Formula; Symmetry; System; Theory; Surface energy [J/m²]
(1 1 0) tetragonal Cd1 F4 K4 O1 surface; No. 129; -; ML-r²SCAN; 0.30
(10-12) hexagonal Ba1 Cd3 O4 surface; No. 190; -; ML-r²SCAN+rVV10; 0.97
(0 1 1) triclinic Gd1 Pt1 Rh2 Sr1 surface; No. 1; -; ML-r²SCAN; 1.21
(1 1 0) orthorhombic As1 P1 Sb10 Sc12 surface; No. 26; -; ML-r²SCAN; 0.82
(0 0 1) tetragonal Ag7 Cu2 surface; No. 139; -; ML-r²SCAN; 1.01
(10-13) trigonal O2 Si8 Sr1 surface; No. 164; -; ML-r²SCAN; 1.32
Zr2VTe4; C2/m; (001) surface; ML-r²SCAN+rVV10; 0.59
Ba3MgAu3; C2/m; (001) surface; ML-r²SCAN; 0.42
(10-10) hexagonal Al3 Rh2 Ru1 Sc3 surface; No. 189; -; ML-r²SCAN; 1.64
(0 1 1) orthorhombic Fe2 In1 Y6 surface; No. 71; -; ML-r²SCAN+rVV10; 1.27
(11-20) hexagonal Ag2 Na3 Pt1 Sn3 surface; No. 189; -; ML-r²SCAN; 0.58
(2 0 1) tetragonal Hf1 Nb1 Ru2 surface; No. 123; -; ML-r²SCAN; 2.34
(10-10) hexagonal Cr1 Cu1 O3 surface; No. 185; -; ML-r²SCAN+U; 1.05
CaCl2; P-3m1; (01-13) surface; ML-r²SCAN+rVV10; 0.27
(0 0 1) tetragonal La2 Mo1 Pd1 Rh10 surface; No. 99; -; ML-r²SCAN+rVV10; 1.89
(11-20) rhombohedral Al1 As1 La1 Sb1 surface; No. 160; -; ML-r²SCAN+rVV10; 0.85